Machine-learning estimates for materials that may not exist (not first-principles results):

## CaCoC (P42/mmc)
ML-DFT (r2SCAN) results
resistivity times mean free path along best axis: 37.0 ×10⁻¹⁶ Ω m²

## La6TbHf2Ti2AlN12 (P2/m)
ML-DFT (r2SCAN) results
resistivity times mean free path along best axis: 20.5 ×10⁻¹⁶ Ω m²

## SrPd4ZnSn2 (R-3m)
ML-DFT (r2SCAN) results
resistivity times mean free path along best axis: 9.7 ×10⁻¹⁶ Ω m²

## La6Bi6Pd2F9 (I4_1/acd)
ML-r²SCAN+rVV10 results
resistivity times mean free path along best axis: 28.3 ×10⁻¹⁶ Ω m²